Surrogate-model predictions

estimated r²SCAN predicts that vacancy-mediated P diffusion on the Y sublattice in bixbyite Y2O3 (1- charge state) has a migration barrier of 3.05 eV.